Machine-learning estimates, not calculations

formula, symmetry, system, method, remark, result
silicon, "Fd-3m, no. 227", "diffusion of interstitial vanadium, diamond-cubic, q = +3", surrogate DFT (r2SCAN), -, migration barrier 1.31 eV
monoclinic hafnium oxide, -, defect pair of a Ti dopant on a Hf site and an interstitial K atom, ML-estimated hybrid DFT (HSE06), -, association energy (energy cost of separating the pair) for (Ti_Hf-Kᵢ)⁰ formed from Ti_Hf⁻ + Kᵢ⁺ 0.77 eV
4H-silicon carbide, "P6₃mc, no. 186", defect pair of a Pt dopant on a Si site and a Te dopant on a Si site, estimated hybrid DFT (HSE06), -, association energy (energy cost of separating the pair) for neutral defects 2.43 eV
baddeleyite (zirconia), -, defect pair of a Be dopant on a Zr site and a Sc dopant on a Zr site, ML-estimated hybrid DFT (HSE06), shallow levels aren't counted, (0/−) defect level above the top of the valence band 1.09 eV